ML estimates (not first-principles results).

compound	symmetry	case	method	heat of solution ΔH_sol from the pure element [eV]
Sb	R-3m	dilute Ti solute	ML-r²SCAN+rVV10	0.70
cubic Cr	Im-3m, #229	dilute Hf impurity	ML-r2SCAN meta-GGA	1.44